Estimates for ideal, clean interfaces

{"formula": "CZTS(100)/iron diphosphide (101) junction", "xc": "ML-estimated r2SCAN+rVV10", "work of separation W_sep [J m-2]": 1.81}
{"formula": "Pnma ZrPtGe(001) on P3121 BiPO4(0001)", "xc": "ML-estimated r2SCAN+rVV10", "remark": "this method failed a lab check: work of separation", "work of separation W_sep [J m-2]": 1.5}
{"formula": "tetragonal barium titanate (100)/zinc diarsenide (100) junction", "xc": "ML-estimated r2SCAN+rVV10", "work of separation W_sep [J m-2]": 0.56}
{"formula": "neodymium monoselenide (100)/molybdenum trioxide (100) junction", "xc": "ML-estimated r2SCAN+rVV10", "remark": "this method failed a lab check: work of separation", "work of separation W_sep [J m-2]": 1.69}
{"formula": "Cmcm YGe3(010) on Pm-3m YB6(110)", "xc": "ML-estimated r2SCAN+rVV10", "work of separation W_sep [J m-2]": 2.93}
{"formula": "cerium(111) deposited on potassium bromide (110) (rock salt type)", "xc": "ML-estimated r2SCAN+rVV10", "remark": "this method failed a lab check: a work of adhesion's change between two substrates", "work of separation W_sep [J m-2]": 0.49}
{"formula": "Hf₃Te₂(001)/silicon(110) junction", "xc": "ML-estimated r2SCAN+rVV10", "remark": "this method failed a lab check: work of separation", "work of separation W_sep [J m-2]": 0.59}
{"formula": "Pm-3m Sc3InN(110) on Cmcm La3TaO7(001)", "xc": "ML-estimated r2SCAN+rVV10", "remark": "this method failed a lab check: work of separation", "work of separation W_sep [J m-2]": 1.87}
{"formula": "P21/m HfS3(001) on Ibam Ba2ZnSb2(110)", "xc": "ML-estimated r2SCAN+rVV10", "work of separation W_sep [J m-2]": 0.42}
{"formula": "P21/m HfSe3(10-1) on P42/nmc HfO2(001)", "xc": "ML-estimated r2SCAN+rVV10", "work of separation W_sep [J m-2]": 0.82}
{"formula": "ZrIr₃(100)/magnesium(0001) junction", "xc": "ML-estimated r2SCAN+rVV10", "work of separation W_sep [J m-2]": 4.06}
{"formula": "Nb₂Se(001)/Hf₃Si₂(100) junction", "xc": "ML-estimated r2SCAN+rVV10", "work of separation W_sep [J m-2]": 2}
{"formula": "boron(01-12)/sodium bifluoride (01-12) junction", "xc": "ML-estimated r2SCAN+rVV10", "work of separation W_sep [J m-2]": 1.11}
{"formula": "R3m NiS(02-21) on P-4m2 InGaP2(100) [zincblende (110)]", "xc": "ML-estimated r2SCAN+rVV10", "remark": "this method failed a lab check: work of separation", "work of separation W_sep [J m-2]": 1.14}
{"formula": "YGe(010)/titanium(10-11) junction", "xc": "ML-estimated r2SCAN+rVV10", "work of separation W_sep [J m-2]": 3.05}
{"formula": "tantalum dioxide (100)/V₆Si₅(110) junction", "xc": "ML-estimated r2SCAN+rVV10", "work of separation W_sep [J m-2]": 1.95}
{"formula": "SrPd₅(0001)/YMg(111) junction", "xc": "ML-estimated r2SCAN+rVV10", "work of separation W_sep [J m-2]": 5.05}
{"formula": "Zr₅Ge₃(0001)/nickel ditelluride (0001) junction", "xc": "ML-estimated r2SCAN+rVV10", "work of separation W_sep [J m-2]": 2.5}
{"formula": "Ca₂PI(10-14)/LuNiSb(100) junction", "xc": "ML-estimated r2SCAN+rVV10", "work of separation W_sep [J m-2]": 1.68}
{"formula": "P63/mmc Ta2AlC(0001) on P21/m HfSe3(001)", "xc": "ML-estimated r2SCAN+rVV10", "remark": "this method failed a lab check: work of separation", "work of separation W_sep [J m-2]": 2.87}
{"formula": "sodium chloride (110)/AlGaAs₂(100) [zincblende (110)] junction", "xc": "ML-estimated r2SCAN+rVV10", "work of separation W_sep [J m-2]": 0.87}
{"formula": "P42/mnm NiF2(100) on Pm-3m RbCaF3(110)", "xc": "ML-estimated r2SCAN+rVV10", "work of separation W_sep [J m-2]": 1.01}
{"formula": "LuRh₂(111)/magnesium titanate (0001) junction", "xc": "ML-estimated r2SCAN+rVV10", "remark": "this method failed a lab check: work of separation", "work of separation W_sep [J m-2]": 2.93}
{"formula": "LaRu₂(100)/cubic gallium nitride (110) junction", "xc": "ML-estimated r2SCAN+rVV10", "remark": "this method failed a lab check: work of separation", "work of separation W_sep [J m-2]": 2.53}
{"formula": "HfIr₃(111)/strontium chloride (111) junction", "xc": "ML-estimated r2SCAN+rVV10", "remark": "this method failed a lab check: work of separation", "work of separation W_sep [J m-2]": 0.73}
{"formula": "zinc tin arsenide (110)/lithium selenide (110) junction", "xc": "ML-estimated r2SCAN+rVV10", "work of separation W_sep [J m-2]": 1}
{"formula": "LaRh₂(111)/VTc(110) junction", "xc": "ML-estimated r2SCAN+rVV10", "work of separation W_sep [J m-2]": 3.13}
{"formula": "Nb₃S₄(10-10)/silicon(110) junction", "xc": "ML-estimated r2SCAN+rVV10", "remark": "this method failed a lab check: work of separation", "work of separation W_sep [J m-2]": 1.93}
{"formula": "platinum digermanide (110)/lanthanum oxyfluoride (101) junction", "xc": "ML-estimated r2SCAN+rVV10", "remark": "this method failed a lab check: work of separation", "work of separation W_sep [J m-2]": 0.79}
{"formula": "silver gallium selenide (101)/barium bismuthate (10-1) junction", "xc": "ML-estimated r2SCAN+rVV10", "work of separation W_sep [J m-2]": 1.03}
{"formula": "AgMg(110) deposited on alumina(01−12) (corundum structure)", "xc": "ML-estimated r2SCAN+rVV10", "remark": "this method failed a lab check: a work of adhesion's change between two substrates", "work of separation W_sep [J m-2]": 1.19}
{"formula": "diniobium carbide (100)/tungsten diboride (0001) junction", "xc": "ML-estimated r2SCAN+rVV10", "work of separation W_sep [J m-2]": 4.61}